Approximate values from a learned model for real and hypothetical materials (not calculations).

* (10-1) Cu5InTe4 surface [P1]: ML-r2SCAN meta-GGA energy of adsorption of CO (r²SCAN meta-GGA) -0.70 eV
* GaTiSbO6 [P2_12_12_1]: ML-r2SCAN meta-GGA high-frequency dielectric constant ε∞ (r2SCAN) 4.82
* NiInZr metallic glass (atomic ratio Ni:In:Zr = 51:25:24): ML-r2SCAN meta-GGA (remark: a learned potential made the glass; the modulus is about 15% above a fully relaxed glass's) elastic modulus 90 GPa
* As2S3 [P-1], N replacing S (N_S): ML-HSE06 hybrid DFT (remark: further charges may be stable) (+1/0) donor level above the valence band 0.49 eV
* Zr2AgAl [P4/mmm], (001) surface: ML-r2SCAN meta-GGA electron work function 4.14 eV
* a-Si–Te–Ti–Al–O (12.8 at.% Si, 12.2 at.% Te, 6.1 at.% Ti, 2.7 at.% Al and 66.2 at.% O): ML-r2SCAN meta-GGA (remark: a learned potential made the glass) static relative permittivity 10.6
* V2C(111) grown on BaSiF6(10-10): ML-r²SCAN+rVV10 (remark: this method failed a lab check) ideal work of separation (W_sep) 0.69 J m-2
* junction between GaAs0.375Sb0.625 and Al0.125Ga0.875As0.5625Sb0.4375, pseudomorphic on InP(001): ML-HSE06 with spin–orbit coupling (remark: this method failed a lab check) CBO (second layer − the first layer) -0.01 eV
* Hf5Sc6Be3Ge2O26 [C2]: ML-r2SCAN meta-GGA ΔEf -3.37 eV per atom
* O16H6CuN8 [P-1]: ML-r²SCAN+rVV10 shear modulus G 10.2 GPa
* junction between BiInO3 and BaZrO3, pseudomorphic on Sr0.5Pb0.5Hf0.25Ti0.75O3(001): an ML model of a dielectric-dependent hybrid with spin–orbit coupling (remark: this method failed a lab check) CBO (second layer − the first layer) 0.58 eV
* Sr3Co–a-SiO2 interface: ML-r2SCAN meta-GGA (remark: a learned potential made the glass) unrelaxed work of separation 2.66 J m-2
* (10-10) ZnGa2GeN4 surface [P31m]: an ML model of the study of adsorption in HSE06 (starting from r²SCAN+rVV10's structures) E_ads(S) from HSE06 -0.20 eV
* CaPd3Zn2 [P6/mmm]: ML-r2SCAN meta-GGA predicted band-gap energy 0.00 eV
* Cu3Au(111)–TaSi2(10−11) interface: ML-r²SCAN+rVV10 (remark: this method failed a lab check) separation work 2.98 J m-2
* TaI2 [R3m]: ML-HSE06+D3 predicted band-gap energy 1.13 eV
* (110) MgHgO2 surface [I-42d]: ML-r2SCAN meta-GGA ionization potential (IP) 5.94 eV
* NaVO2F2 [P2_1], Re replacing vanadium (Re_V): ML-r²SCAN with HSE06 band edges (remark: further charges may be stable) (+1/0) donor level above the valence band 2.75 eV
* HfS3(001) grown on AgCd2GaS4(100), lattice match 2: ML-r²SCAN+rVV10 (remark: this method failed a lab check) ideal work of separation (W_sep) 0.24 J m-2
* Ti2Pd8P [Immm]: ML-r2SCAN meta-GGA shear modulus G 61 GPa
* a-SbSe (atomic ratio Sb:Se = 27:73): an ML model of a learned potential volumetric mass density 5.01 g cm⁻³
* a-Si–Ge–Al–O (18.3 at.% Si, 12.5 at.% Ge, 3 at.% Al and 66.2 at.% O): ML-r2SCAN meta-GGA (remark: a learned potential made the glass) static relative permittivity 4.63
* (100) HfTaAl6 surface [P4/mmm]: ML-DFT (PBEsol) electron work function 4.25 eV
* Mg8Ga15AlSi8As32 [I-4]: ML-r²SCANh predicted band-gap energy 1.85 eV